ML estimates for possibly hypothetical materials (not simulated directly)

We ran ML-r2SCAN meta-GGA on amorphous Si0.5Mg0.31Y0.19O0.87N0.49 (remark: a learned potential made the glass) and found that its formation energy is -2.39 eV atom⁻¹.

When amorphous Se52Sb31Ge16Si1 is calculated with ML-r2SCAN+D3 (remark: a learned potential made the glass), the formation energy is -0.13 eV atom⁻¹.

When amorphous Si0.56Al0.36Sc0.08O1.1N0.45 is calculated with ML-r2SCAN meta-GGA (remark: a learned potential made the glass), the formation energy is -2.44 eV atom⁻¹.

We ran ML-r2SCAN meta-GGA on amorphous Sr31Si25Al23Mg21 oxide (remark: a learned potential made the glass) and found that its formation energy is -3.11 eV atom⁻¹.

When amorphous Ge46Se31Ga12As11 is calculated with ML-r2SCAN+D3 (remark: a learned potential made the glass), the formation energy is -0.14 eV atom⁻¹.

When amorphous Sr0.59Si0.41O0.87N0.36 is calculated with ML-r2SCAN meta-GGA (remark: a learned potential made the glass), the formation energy is -2.54 eV atom⁻¹.

When amorphous Al2O3–SrO–SiO2 (34.2 mol% Al2O3, 37.6 mol% SrO, 28.2 mol% SiO2) is calculated with ML-r2SCAN meta-GGA (remark: a learned potential made the glass), the formation energy is -3.17 eV atom⁻¹.

When amorphous Al2O3-Ta2O5 (molar ratio 91:9) is calculated with ML-r2SCAN meta-GGA (remark: a learned potential made the glass), the formation energy is -3.09 eV atom⁻¹.

We ran ML-r2SCAN meta-GGA on amorphous Si60Sc35Y5 oxynitride with 21% N (remark: a learned potential made the glass) and found that its formation energy is -2.78 eV atom⁻¹.

When amorphous Ge57Si5Te14Se24 is calculated with ML-r2SCAN+D3 (remark: a learned potential made the glass), the formation energy is -0.01 eV atom⁻¹.

We ran ML-r2SCAN+D3 on amorphous Te64Ge19Sb17 (remark: a learned potential made the glass) and found that its formation energy is 0.03 eV atom⁻¹.

We ran ML-r2SCAN meta-GGA on amorphous Y47Al36Sc10Si7 oxide (remark: a learned potential made the glass) and found that its formation energy is -3.47 eV atom⁻¹.

We ran ML-r2SCAN meta-GGA on amorphous Si76Ta24 oxynitride with 34% N (remark: a learned potential made the glass) and found that its formation energy is -2.17 eV atom⁻¹.

We ran ML-r2SCAN+D3 on amorphous As17Sb4Se79 (remark: a learned potential made the glass) and found that its formation energy is 0.03 eV atom⁻¹.

When amorphous Si0.53Ta0.33Y0.14O1.88N0.14 is calculated with ML-r2SCAN meta-GGA (remark: a learned potential made the glass), the formation energy is -2.89 eV atom⁻¹.

We ran ML-r2SCAN meta-GGA on amorphous SiO2–La2O3–Sc2O3–Ta2O5 (57.1 mol% SiO2, 21.4 mol% La2O3, 14.3 mol% Sc2O3, 7.1 mol% Ta2O5) (remark: a learned potential made the glass) and found that its formation energy is -3.35 eV atom⁻¹.

When amorphous Si0.71La0.22Y0.07O1.21N0.43 is calculated with ML-r2SCAN meta-GGA (remark: a learned potential made the glass), the formation energy is -2.63 eV atom⁻¹.

We ran ML-r2SCAN+D3 on amorphous V58Te26Se16 (remark: a learned potential made the glass) and found that its formation energy is -1.02 eV atom⁻¹.

We ran ML-r2SCAN meta-GGA on amorphous SiO2–Al2O3–La2O3 (83.7 mol% SiO2, 9.3 mol% Al2O3, 7 mol% La2O3) (remark: a learned potential made the glass) and found that its formation energy is -3.04 eV atom⁻¹.

We ran ML-r2SCAN+D3 on amorphous Te72Si16Ga12 (remark: a learned potential made the glass) and found that its formation energy is -0.04 eV atom⁻¹.

We ran ML-r2SCAN meta-GGA on amorphous Mg64Ta22Si14 oxide (remark: a learned potential made the glass) and found that its formation energy is -2.94 eV atom⁻¹.

We ran ML-r2SCAN meta-GGA on amorphous MgO–SiO2–Ta2O5–SrO (41.6 mol% MgO, 33.7 mol% SiO2, 12.4 mol% Ta2O5, 12.4 mol% SrO) (remark: a learned potential made the glass) and found that its formation energy is -3.01 eV atom⁻¹.

When amorphous La2O3–SiO2–Nb2O5 (28.8 mol% La2O3, 56.1 mol% SiO2, 15.1 mol% Nb2O5) is calculated with ML-r2SCAN meta-GGA (remark: a learned potential made the glass), the formation energy is -3.25 eV atom⁻¹.

We ran ML-r2SCAN+D3 on amorphous S38Ge24Si21Te17 (remark: a learned potential made the glass) and found that its formation energy is -0.27 eV atom⁻¹.